## amorphous La₀.₄₈Si₀.₄₁Al₀.₁₁O₁.₇
ML-r2SCAN+rVV10 results
remark: a learned potential made the glass
volumetric mass density: 4.65 g cm⁻³

## amorphous Ge₀.₂₃Te₀.₇₃Se₀.₀₄
ML-r2SCAN+rVV10 results
remark: a learned potential made the glass
volumetric mass density: 5.37 g cm⁻³

## amorphous Zr₀.₄₉Hf₀.₄₆W₀.₀₅
ML-r2SCAN results
remark: a learned potential made the glass
volumetric mass density: 10.33 g cm⁻³

## Si–Ti–O glass (29 at.% Si, 4.3 at.% Ti and 66.7 at.% O)
ML-r2SCAN+rVV10 results
remark: a learned potential made the glass
volumetric mass density: 2.32 g cm⁻³